Approximate values: calculated results with some random noise added.

The approximate DFT-r2SCAN functional places the Gibbs free energy of grain boundary segregation for a solid solution of vanadium in titanium at a temperature of 600 K at -0.38 eV.
The approximate DFT-r2SCAN result for the unrelaxed work of adhesion of HfO2 with a crystalline Ta3Be metal gate (remark: a learned potential made the glass) is 3.85 J m-2.
For Ca on Hf's site next to Sc on Hf's site in monoclinic HfO2 (P21/c) (remark: the host may rearrange around Ca_Hf–Sc_Hf(0); the host may rearrange around Ca_Hf(0)), approximate PBE0 gives the pairing energy (Ca_{Hf} (q = 0) + Sc_{Hf} (q = 0) → (Ca_{Hf}-Sc_{Hf}) (q = 0), energy released on pairing) as about 0.72 eV.
We consider S in place of Ge or Si at the interface of Si0.5Ge0.5 on Si(110) (1.19×10¹⁴ per cm²) (remark: the alloy is an ordered stand-in), for which the approximate DFT-HSE06 segregation energy from bulk Si is -0.07 eV.
The predicted segregation energy from bulk Ge for boron replacing germanium or silicon at the interface between the Ge layer and the Si0.25Ge0.75(001) substrate (1.59×10¹⁴ cm⁻²) (remark: the alloy is an ordered stand-in), using approximate DFT-r2SCAN, is about 0.04 eV.
